- film of Zr₂Cu on β-Ga₂O₃(100): ML-r²SCAN interface energy -3.87 J/m²
- monoclinic Ba₃ZrSi₂O₉(221) surface (P2₁/c, #14): ML-r²SCAN ionization energy 5.22 eV
- Be3GeP2Te2 (P-4m2), (104) surface: ML-r²SCAN+rVV10 ionization energy 5.39 eV
- tetragonal YSi₂(103) on a tetragonal AgAlSe₂(101) substrate: ML-r²SCAN+rVV10 (remark: this method failed a lab check) work of separation 0.85 J/m²
- amorphous Y₀.₅₃Sr₀.₄₇Ox: ML-r²SCAN+rVV10 (remark: a learned potential made the glass) density 4.70 g/cm³
- tetragonal Ni₃MnZn₂ (P4/mmm, #123): ML-r²SCAN plasma frequency 5.20 eV
- orthorhombic CsInHgSe₃ (Cmcm, #63), Li on the Hg site (Li_Hg): ML-r²SCAN+rVV10 with HSE06 band edges (remark: further charges may be stable) transition level above valence band (0/-1) 0.26 eV
- CsTlBaPbF6 (Cmcm): ML-PBE0 predicted band gap 5.44 eV
- single-layer MoSi₂N₄ on a RhTe₂ electrode: ML-r²SCAN+rVV10 unrelaxed work of separation 0.29 J/m²
- Pd3Al on amorphous HfSiO4: ML-r²SCAN (remark: a learned potential made the glass) unrelaxed work of separation 0.72 J/m²
- rhombohedral La₂GeI₂(0001) contacted by TaN(10-11) (P-6m2): ML-r²SCAN+rVV10 with HSE06 band edges (remark: this method failed a lab check) electron barrier -0.10 eV
- amorphous S₀.₄₄Sb₀.₂₂Te₀.₂₂Ge₀.₁₂: ML-r²SCAN+rVV10 (remark: a learned potential made the glass) Young's modulus 18.6 GPa